compound, symmetry, system, functional, remark, result
titanium silicon carbide MAX phase, -, (11-24) surface, ML-RPBE, -, E_ads of HCOO (RPBE) -2.62 eV
Hf3Zr3Pt10B4, Amm2, -, ML-DFT (r2SCAN), -, plasma energy 3.10 eV
gallium tantalate, C2/m, "migration of the gallium vacancy, ion charge: 3, path: the easiest", ML-r2SCAN on a learned potential's paths, -, migration barrier 1.57 eV
Nb4AlC3(0001) on NaYS2(10-14), -, -, ML-r2SCAN+rVV10, this method failed a lab check, work per unit area to separate the interface into two free surfaces 1.48 J m⁻²
V2C/N-terminated diamond(111) interface, -, -, ML-r2SCAN with HSE06 band edges, this method failed a lab check, electron barrier height 1.95 eV
Rb3SnAu6Se5, P31m, -, ML-r2SCAN+rVV10, -, hole eff. mass 2.16 m0
Pt2Pd, P-3m1, -, ML-DFT (LDA), -, modulus of rigidity 75 GPa
Ca2NbO4, P6/m, -, ML-r2SCAN+rVV10, -, B0 105 GPa
GdCuTa2O6, P-4m2, -, ML-DFT (r2SCAN), -, B0 185 GPa
Au3Cu on CdTe(001), -, -, ML-r2SCAN with HSE06 band edges, this method failed a lab check, electron barrier height 0.40 eV
SnGe2S3, Pnma, temperature: 300, ML-r2SCAN+rVV10, -, "average lattice thermal conductivity κL at 300 K without isotope scattering (Boltzmann transport equation, r2SCAN) 2.43 W m-1 K-1"
In0.5Ga0.5As/In0.1875Ga0.8125As heterostructure (substrate: GaSb(001)), -, -, ML-HSE06 + spin-orbit coupling, this method failed a lab check, valence band lineup (first layer measured from the second layer) -0.12 eV
Bi3SbSe6, P2_1/m, -, ML-r2SCAN+rVV10, -, "average lattice thermal conductivity κL at 300 K without isotope scattering (Boltzmann transport equation, r2SCAN) 0.68 W m-1 K-1"
Ca2InTaO6, C2/m, carbon at the oxygen position, ML-DD-RSH-CAM, further charges may be stable, (0/−1) charge transition level above the VBM 4.15 eV
BaMoO4(001)/TiO2(101) (P4_2/mnm), -, -, ML-r2SCAN+rVV10 with HSE06 band edges, -, valence band lineup (film measured from the substrate) -1.64 eV
FeTa2Tc2B4C3, P-6m2, (20-23) surface, ML-DFT (r2SCAN), -, surface energy σ 3.17 J m⁻²